Compound	Symmetry	System	Method	Remark	Result
AgCuZnGeSe4	I-4, #82	La_Ag, in the growth regime where the defect forms most readily	ML-r2SCAN+rVV10 with HSE06 band edges	further charges may be stable	formation energy with Fermi level in mid gap 2.64 eV
potassium thallium chloride (KTl2Cl3)	P-3m1, #164	S_Cl	an ML model of the study of a defect (r2SCAN+rVV10, against HSE06's band edges)	further charges may be stable	defect's formation energy in mid-gap, under the growth that favours it 0.39 eV
Ge3Se4	P-3	At on Se's site, in the growth that favours it most	ML-r2SCAN+rVV10 with HSE06 band edges	further charges may be stable	formation energy with Fermi level in mid gap 1.42 eV
Ga2GeO5	Cmcm, #63	Mg_Ga, in the growth regime where the defect forms most readily	ML-r2SCAN with HSE06 band edges	further charges may be stable	formation energy with Fermi level in mid gap 0.68 eV
GaScO3	R32	O vacancy, in the growth that favours it most	ML-r2SCAN with HSE06 band edges	further charges may be stable	formation energy with Fermi level in mid gap 1.33 eV
InSbSe	Cm, #8	F_Se, in the growth regime where the defect forms most readily	ML-r2SCAN+rVV10 with HSE06 band edges	further charges may be stable	formation energy with Fermi level in mid gap 1.18 eV
lithium technetium fluoride (LiTcF5)	C2, #5	Na_i	an ML model of the study of a defect (r2SCAN, against HSE06's band edges)	further charges may be stable	defect's formation energy in mid-gap, under the growth that favours it 0.30 eV
CdAlAsSe	R3m, #160	P_Se	an ML model of the study of a defect (r2SCAN+rVV10, against HSE06's band edges, with one trapped carrier's self-interaction removed)	further charges may be stable	defect's formation energy in mid-gap, under the growth that favours it 0.66 eV
Mg2TeSe	P4/mmm, #123	Se_Te, in the growth regime where the defect forms most readily	ML-r2SCAN with HSE06 band edges	further charges may be stable	formation energy with Fermi level in mid gap -0.03 eV
Si3N4	P31c, #159	Rh_Si	an ML model of the study of a defect (r2SCAN, against HSE06's band edges, with one trapped carrier's self-interaction removed)	further charges may be stable	defect's formation energy in mid-gap, under the growth that favours it 4.39 eV
Ca5Sn2N6	C2/c	Sb on Sn's site	an ML model of the study of a defect (r2SCAN, against HSE06's band edges)	further charges may be stable	defect's formation energy in mid-gap, under the growth that favours it 0.80 eV
bismuth niobium oxide (Bi7Nb3O18)	P1, #1	Ga_Bi, in the growth regime where the defect forms most readily	ML-r2SCAN with HSE06 band edges	further charges may be stable	formation energy with Fermi level in mid gap 1.35 eV
indium scandium oxide (InScO3)	R32, #155	V_In, in the growth regime where the defect forms most readily	ML-r2SCAN with HSE06 band edges	further charges may be stable	formation energy with Fermi level in mid gap 3.84 eV
Ti(SeO3)2	P21/c, #14	Ta_Ti, in the growth regime where the defect forms most readily	ML-r2SCAN with HSE06 band edges	further charges may be stable	formation energy with Fermi level in mid gap -0.36 eV
NaLiY2Te4	P2/m	interstitial Ag	an ML model of the study of a defect (r2SCAN, against HSE06's band edges)	further charges may be stable	defect's formation energy in mid-gap, under the growth that favours it 0.57 eV
SnGe2Te6	P21/c	Au on Sn's site, in the growth that favours it most	ML-r2SCAN+rVV10 with HSE06 band edges	further charges may be stable	formation energy with Fermi level in mid gap 0.58 eV
calcium tantalum oxide (Ca4Ta6O19)	I23, #197	N_O	an ML model of the study of a defect (r2SCAN, against HSE06's band edges)	further charges may be stable	defect's formation energy in mid-gap, under the growth that favours it 1.87 eV
Ag3InGeO5	P21/m, #11	O_i, in the growth regime where the defect forms most readily	ML-r2SCAN with HSE06 band edges	further charges may be stable	formation energy with Fermi level in mid gap 1.98 eV
InSiTe3	P-31m, #162	P_i	an ML model of the study of a defect (r2SCAN+rVV10, against HSE06's band edges)	further charges may be stable	defect's formation energy in mid-gap, under the growth that favours it 1.63 eV
TlTeCl	Pnnm, #58	Te_Tl, in the growth regime where the defect forms most readily	ML-r2SCAN+rVV10 with HSE06 band edges	further charges may be stable	formation energy with Fermi level in mid gap 0.70 eV
cesium gadolinium fluoride (CsGdF4)	Pnma, #62	Cl_Gd, in the growth regime where the defect forms most readily	ML-r2SCAN with HSE06 band edges	further charges may be stable	formation energy with Fermi level in mid gap 1.58 eV
thallium nickel neptunium oxide (Tl2NiNp3O12)	C2/m, #12	Sb_Np, in the growth regime where the defect forms most readily	ML-r2SCAN with HSE06 band edges	further charges may be stable	formation energy with Fermi level in mid gap 1.30 eV
BaCaB2O5	P21/c, #14	V_Ca, in the growth regime where the defect forms most readily	ML-r2SCAN with HSE06 band edges	further charges may be stable	formation energy with Fermi level in mid gap 0.85 eV
antifluorite Ca2Ge	-	Li_Ca, in the growth regime where the defect forms most readily	ML-r2SCAN with HSE06 band edges	further charges may be stable	formation energy with Fermi level in mid gap 0.43 eV